Estimates for ideal, clean interfaces

At the ML-predicted r²SCAN+rVV10 level, Ni(100) on a GaSb(100) substrate (remark: this method failed a lab check: work of separation) shows a work of separation of 2.62 J/m².
According to ML-predicted r²SCAN+rVV10, NbC(100) on a fcc Co(110) substrate has a work of separation of 3.04 J/m².
According to ML-predicted r²SCAN+rVV10, ScPt(110) on a TaNi3(100) substrate has a work of separation of 3.68 J/m².
At the ML-predicted r²SCAN+rVV10 level, a Cd(0001) coating on Co-terminated FeSi-structured CoSi(111) (remark: this method has passed no lab check, and failed one on pairs that react) shows a work of separation of 1.66 J/m².
According to ML-predicted r²SCAN+rVV10, CaO(100) on an AgSbF6(100) substrate has a work of separation of 1.04 J/m².
According to ML-predicted r²SCAN+rVV10, PtSe2(0001) on a ZnSnO3(11-20) substrate (remark: this method failed a lab check: work of separation) has a work of separation of 0.35 J/m².
According to ML-predicted r²SCAN+rVV10, Pm-3m LaPd3(100) on I4/m Nb5Te4(110) has a work of separation of 1.84 J/m².
According to ML-predicted r²SCAN+rVV10, HfRu(100) on a Pd(111) substrate has a work of separation of 5.54 J/m².
At the ML-predicted r²SCAN+rVV10 level, SrTiO3(110) on a Cu2ZnSnSe4(100) substrate shows a work of separation of 0.35 J/m².
According to ML-predicted r²SCAN+rVV10, Ni3Ge(110) on a ScS(100) substrate has a work of separation of 2.57 J/m².
At the ML-predicted r²SCAN+rVV10 level, P4/mmm CoPt(001) on Pm-3m TbZn(111) shows a work of separation of 4.27 J/m².
At the ML-predicted r²SCAN+rVV10 level, LaTe(100) on an IrO2(110) substrate shows a work of separation of 3.66 J/m².
At the ML-predicted r²SCAN+rVV10 level, PtGe2(010) on a CuAu(001) substrate shows a work of separation of 2.74 J/m².
At the ML-predicted r²SCAN+rVV10 level, Hf2Ge(112) on a FeSe2(010) substrate (remark: this method failed a lab check: work of separation) shows a work of separation of 2.39 J/m².
According to ML-predicted r²SCAN+rVV10, TaRu(101) on a FeF2(001) substrate (remark: this method failed a lab check: work of separation) has a work of separation of 2.65 J/m².
According to ML-predicted r²SCAN+rVV10, P-3m1 Ag2F(10-10) on Fm-3m Au(110) has a work of separation of 1.63 J/m².
According to ML-predicted r²SCAN+rVV10, CuMnAs(001) on a CuAl2(101) substrate has a work of separation of 2.95 J/m².
At the ML-predicted r²SCAN+rVV10 level, ErNiSb(110) on a SnO2(110) substrate shows a work of separation of 1.83 J/m².
At the ML-predicted r²SCAN+rVV10 level, NiS(11-20) on an In(101) substrate shows a work of separation of 1.15 J/m².
According to ML-predicted r²SCAN+rVV10, Pt(100) on a WSi2(001) substrate has a work of separation of 5.34 J/m².
At the ML-predicted r²SCAN+rVV10 level, LuTaO4(11-1) on an InTaO4(010) substrate shows a work of separation of 0.87 J/m².
According to ML-predicted r²SCAN+rVV10, Pm-3m HoMg(100) on P21/c NdS2(100) (remark: this method failed a lab check: work of separation) has a work of separation of 2.03 J/m².
At the ML-predicted r²SCAN+rVV10 level, Pm-3m TiIr3(110) on Fd-3m LaRu2(111) shows a work of separation of 3.8 J/m².
At the ML-predicted r²SCAN+rVV10 level, Al(111) on a SrNb4O6(001) substrate shows a work of separation of 0.94 J/m².